* Nd2YMgO5Cl (space group P21/c): ML-r²SCAN+rVV10 enthalpy of formation -3.5 eV atom⁻¹
* 1L GaTe/IrO₂ (110): ML-r²SCAN+rVV10 with HSE06 band edges (remark: this method failed a lab check) barrier height Φ_Bn 1.4 eV
* Cs2RbPdF6 (space group I4/mmm): ML-DFT (r2SCAN) CBM effective mass 5 m0
* AgAl₅S₈ (space group F-43m): ML-DFT (r2SCAN) electronic contribution to the dielectric constant 6.0
* Pd3Te2Se6 (space group R-3): ML-DFT (r2SCAN) estimated bandgap 0.0 eV
* Sc₂FeRu₅Sb₂ (space group P4/mbm): ML-hybrid DFT (HSE06) estimated bandgap 0.0 eV
* Mg₂CdSe₃ (space group Cc), Li_Mg: ML-r²SCAN+rVV10 with HSE06 band edges (remark: further charges may be stable) transition level ε(0/-) measured from the VBM 0.8 eV
* AgAu7Al2 (space group I4/mmm), (114) surface: ML-DFT (r2SCAN) E_surf 0.9 J m-2
* Ta₂O₅ (space group Pmmn), F_O, under the most favorable growth conditions for the defect: ML-r²SCAN+rVV10 with HSE06 band edges (remark: further charges may be stable) formation energy for E_F in the middle of the band gap -1.2 eV
* La₄RuPt₂ (space group Pbam): ML-DFT (r2SCAN) ρ(300 K) 85 micro-ohm cm
* ordered CaPdSe₁.₇₅S₀.₂₅ (space group Cmcm), neutral V_Se, selenium-rich environment: ML-r²SCAN+rVV10 formation energy 1.7 eV
* a-Co–Si (62 at.% Co and 38 at.% Si): ML-DFT (r2SCAN) (remark: a learned potential made the glass) formation energy per atom (E_form) -0.2 eV atom⁻¹
* junction between PbTi₀.₇₅Sn₀.₂₅O₃ and KNb₀.₂₅Ta₀.₇₅O₃, (001) orientation, at the in-plane lattice constant of AgTaO₃: an ML model of a dielectric-dependent hybrid + SOC (remark: this method failed a lab check) ΔE_v (PbSn₀.₂₅Ti₀.₇₅O₃ relative to KTa₀.₇₅Nb₀.₂₅O₃) 1.1 eV
* Li4TiO4 (space group P-1), Li vacancy: ML-r²SCAN with HSE06 band edges (remark: further charges may be stable) transition level ε(0/-) measured from the VBM 1.5 eV
* Cu alloyed with Cd (T = 800 K): ML-DFT (r2SCAN) grain-boundary segregation free energy ΔG_seg -0.5 eV
* Mg2Ga8Co6SiIr (space group P21/m): ML-DFT (r2SCAN) bare plasma frequency ω_pl 2.8 eV
* BaB3C2N (space group C2): ML-hybrid DFT (HSE06) estimated bandgap 0.6 eV
* Ga₂Cl (space group P-3m1): ML-DFT (PBEsol) ρ(300 K) 33 micro-ohm cm
* ScZrAuZn (space group Pmm2): ML-DFT (r2SCAN) estimated bandgap 0.0 eV
* LaMgGe₂ (space group I4₁/amd): ML-hybrid DFT (HSE06) estimated bandgap 0.0 eV
* junction between GaSb₀.₉₃₇₅As₀.₀₆₂₅ and AlSb₀.₅As₀.₅, (001) orientation, at the in-plane lattice constant of AlAs₀.₃₁₂₅Sb₀.₆₈₇₅: ML-HSE06 + SOC (remark: this method failed a lab check) ΔE_c (AlAs₀.₅Sb₀.₅ relative to GaAs₀.₀₆₂₅Sb₀.₉₃₇₅) 0.1 eV
* Bi₈Sc₁₄TiPtO₃₆ (space group P2): ML-DD-r²SCANH with spin-orbit coupling estimated bandgap 3.1 eV
* Na₇Mg₂In₂B₇Te₁₉ (space group P2₁/c): ML-r²SCAN+rVV10 (remark: without LO-TO splitting) top zone-centre optical mode 697 1/cm
* Pt₂Ge (space group I4/mmm), (103) facet: ML-DFT (r2SCAN) work function 5.1 eV